ML estimates for materials that may not exist (not first-principles results).

Q: What does ML-DFT-r2SCAN give for Sn2OIF (P21/c, no. 14) (temp. 300 K)?
A: The isotopically pure lattice thermal conductivity is 0.89 W/(m K).

Task: estimate the ML-DFT-r2SCAN result for SrMgGe (P4/nmm, no. 129) (temp. 300 K).
Answer: isotopically pure lattice thermal conductivity 4.5 W/(m K)

Task: estimate the ML-DFT-r2SCAN result for Ge3Se4 (P21/c, no. 14) (temp. 300 K).
Answer: isotopically pure lattice thermal conductivity 1.47 W/(m K)

Task: estimate the ML-r²SCAN+rVV10 result for NpCl2F2 (P-1).
Answer: mean lattice thermal conductivity with one isotope of each element at 300 K by the Boltzmann equation in r2SCAN 2.40 W/(m K)

Task: estimate the ML-DFT-r2SCAN result for SrGa2SiS6 (P1) (at 300 K).
Answer: isotopically pure lattice thermal conductivity 0.88 W/(m K)

Q: What does ML-DFT-r2SCAN give for AgRuF7 (P21/c, no. 14) (temperature: 300)?
A: The mean lattice thermal conductivity with one isotope of each element at 300 K by the Boltzmann equation in r2SCAN is 0.88 W/(m K).

Q: What does ML-DFT-r2SCAN give for EuAsO2Cl (P21/m) (at 300 K)?
A: The isotopically pure lattice thermal conductivity is 1.59 W/(m K).

Task: estimate the ML-r²SCAN+U result for Ba3CaSn2O9 (R3m, no. 160) (temp. 300 K).
Answer: isotopically pure lattice thermal conductivity 1.81 W/(m K)

Q: What does ML-r²SCAN+rVV10 give for H18C17O5 (C2/m, no. 12) (temp. 300 K)?
A: The isotopically pure lattice thermal conductivity is 1.56 W/(m K).

Task: estimate the ML-DFT-r2SCAN result for Y6In3Ru5O26 (P21212, no. 18).
Answer: mean lattice thermal conductivity with one isotope of each element at 300 K by the Boltzmann equation in r2SCAN 2.77 W/(m K)

Task: estimate the ML-r²SCAN+rVV10 result for BeCdHf2Sb4 (I-4, no. 82).
Answer: mean lattice thermal conductivity with one isotope of each element at 300 K by the Boltzmann equation in r2SCAN 5.0 W/(m K)

Task: estimate the ML-r²SCAN+rVV10 result for Ga4Bi2Se4S2O3 (P4/nmm, no. 129).
Answer: mean lattice thermal conductivity with one isotope of each element at 300 K by the Boltzmann equation in r2SCAN 2.76 W/(m K)

Q: What does ML-DFT-r2SCAN give for CaGaAsO (P63mc, no. 186)?
A: The mean lattice thermal conductivity with one isotope of each element at 300 K by the Boltzmann equation in r2SCAN is 8.1 W/(m K).

Q: What does ML-r²SCAN+rVV10 give for TlBi3Te2I6 (C2, no. 5) (temperature: 300)?
A: The mean lattice thermal conductivity with one isotope of each element at 300 K by the Boltzmann equation in r2SCAN is 0.302 W/(m K).

Q: What does ML-r²SCAN+rVV10 give for CuFe2S3 (Pnma, no. 62) (temperature: 300)?
A: The mean lattice thermal conductivity with one isotope of each element at 300 K by the Boltzmann equation in r2SCAN is 6.8 W/(m K).

Task: estimate the ML-DFT-r2SCAN result for AgTaN2 (I-42d, no. 122).
Answer: mean lattice thermal conductivity with one isotope of each element at 300 K by the Boltzmann equation in r2SCAN 4.0 W/(m K)

Task: estimate the ML-r²SCAN+rVV10 result for NaCdSb (P63/mmc, no. 194).
Answer: mean lattice thermal conductivity with one isotope of each element at 300 K by the Boltzmann equation in r2SCAN 1.18 W/(m K)

Task: estimate the ML-r²SCAN+U result for MgVP2O7 (P-1) (at 300 K).
Answer: isotopically pure lattice thermal conductivity 6.5 W/(m K)

Q: What does ML-DFT-r2SCAN give for C7H13N3 (P-1, no. 2) (temp. 300 K)?
A: The isotopically pure lattice thermal conductivity is 1.62 W/(m K).

Task: estimate the ML-DFT-r2SCAN result for FeGa2S4 (P-42m, no. 111) (temp. 300 K).
Answer: isotopically pure lattice thermal conductivity 16.9 W/(m K)

Task: estimate the ML-DFT-r2SCAN result for Mg4ZnTe5 (Pcca).
Answer: mean lattice thermal conductivity with one isotope of each element at 300 K by the Boltzmann equation in r2SCAN 4.4 W/(m K)

Task: estimate the ML-DFT-r2SCAN result for ordered ZnTe0.25S0.75 (I-42m, no. 121) (temperature: 300).
Answer: mean lattice thermal conductivity with one isotope of each element at 300 K by the Boltzmann equation in r2SCAN 16.1 W/(m K)

Q: What does ML-DFT-r2SCAN give for Be2SiON2 (Cmc21, no. 36) (temperature: 300)?
A: The mean lattice thermal conductivity with one isotope of each element at 300 K by the Boltzmann equation in r2SCAN is 120 W/(m K).

Q: What does ML-DFT-r2SCAN give for Sr2ZnGe2OTe6 (P-421m, no. 113) (temp. 300 K)?
A: The isotopically pure lattice thermal conductivity is 0.92 W/(m K).